Co₂Zr₅O₁₂ (P1, No. 1) by ML-r2SCAN+U and HSE06 -> strongest infrared line wavenumber 361 cm^-1
TiFeAuCaO₆ (P2₁, No. 4) by ML-r2SCAN+U and HSE06 -> strongest infrared line wavenumber 337 cm^-1
Ti₄O₅N₂ (I4cm, No. 108) by ML-r²SCAN -> strongest infrared line wavenumber 278 cm^-1
LaLuZn2Sb2O2 (P4mm) by ML-r²SCAN -> strongest infrared line wavenumber 328 cm^-1
NiSC₆N₆ (Fm3̄m, No. 225) by ML-r2SCAN and HSE06 -> strongest infrared line wavenumber 1580 cm^-1
La2BaO4 (Cmce) by ML-r²SCAN -> strongest infrared line wavenumber 181 cm^-1
Ga₆Y₈Ba₂Ge₆O₃₅ (Pnma, No. 62) by ML-r²SCAN -> strongest infrared line wavenumber 449 cm^-1
AgNbF6 (Ia-3) by ML-r²SCAN -> strongest infrared line wavenumber 577 cm^-1
CaAl₂O₇B₂ (R3̄c, No. 167) by ML-r²SCAN -> strongest infrared line wavenumber 1294 cm^-1
RaBaCs₂Cl₆ (P1̄, No. 2) by ML-r2SCAN+rVV10 and r2SCAN -> strongest infrared line wavenumber 183 cm^-1
MnRbP (P4/nmm, No. 129) by ML-r2SCAN+rVV10 and HSE06 -> strongest infrared line wavenumber 262 cm^-1
FeP2SnO8 (P-1) by ML-r2SCAN+U and HSE06 -> strongest infrared line wavenumber 1042 cm^-1
Fe₄Ra₃H₁₃S₁₁N₃O₈ (C2, No. 5) by ML-r²SCAN -> strongest infrared line wavenumber 2838 cm^-1
KN (C2/m, No. 12) by ML-r2SCAN+rVV10 and HSE06 -> strongest infrared line wavenumber 445 cm^-1
Zn₄Tm₃DyAs₄O₄ (P4/nmm, No. 129) by ML-r2SCAN+rVV10 and r2SCAN -> strongest infrared line wavenumber 366 cm^-1
AgAlP2S6 (C2) by ML-r2SCAN+rVV10 and r2SCAN -> strongest infrared line wavenumber 538 cm^-1
C₁₀H₆N₂S₃ (P2₁, No. 4) by ML-r²SCAN -> strongest infrared line wavenumber 1589 cm^-1
CsMn5AlNi6Se4S9 (I-42m) by ML-r²SCAN -> strongest infrared line wavenumber 350 cm^-1
MgCa₄Si₂N₆ (Fddd, No. 70) by ML-r²SCAN -> strongest infrared line wavenumber 807 cm^-1
Sr5Bi3BrF6 (P-1) by ML-r2SCAN+rVV10 and r2SCAN -> strongest infrared line wavenumber 226 cm^-1
In₂PdS₄ (Imma, No. 74) by ML-r2SCAN and PBEsol+U -> strongest infrared line wavenumber 250 cm^-1
Al6InRuN8 (P321) by ML-r²SCAN -> strongest infrared line wavenumber 609 cm^-1
chromium(VI) oxide (P1̄, No. 2) by ML-r²SCAN -> strongest infrared line wavenumber 738 cm^-1
copper(II) molybdate (I4₁md, No. 109) by ML-r2SCAN+U and HSE06 -> strongest infrared line wavenumber 495 cm^-1